Calculated results with some random noise added

Task: estimate the approximate HSE result for B on C's site next to interstitial C in 4H-SiC (space group P63mc) (remark: B_C–C_i(+1) has rearranged away from the named sites).
Answer: transition level above valence band (+1/-1) 2.81 eV

Q: What does approximate HSE give for the complex formed by a substitutional carbon impurity at the silicon site and a substitutional zirconium impurity at the silicon site in alpha-quartz O<sub>2</sub>Si?
A: The binding energy (positive if they attract) (Fermi level at the valence band's top) is 1 eV.

Q: What does approximate HSE give for the complex formed by a substitutional silicon impurity at the hafnium site and a substitutional tungsten impurity at the hafnium site in monoclinic HfO<sub>2</sub> (space group P2<sub>1</sub>/c)?
A: The binding energy (positive if they attract) (Si_Hf(+1) + W_Hf(+2) → Si_Hf–W_Hf(+3)) is 0.54 eV.

Task: estimate the approximate HSE result for the complex formed by a substitutional carbon impurity at the oxygen site and a substitutional tantalum impurity at the zirconium site in monoclinic O<sub>2</sub>Zr (space group P2<sub>1</sub>/c).
Answer: transition level below conduction band (+5/-1) 1.71 eV

Q: What does approximate HSE give for O on N's site next to Si on Ga's site in wurtzite GaN (space group P63mc)?
A: The binding energy (positive if they attract) (Fermi level at the conduction band's bottom) is -0.65 eV.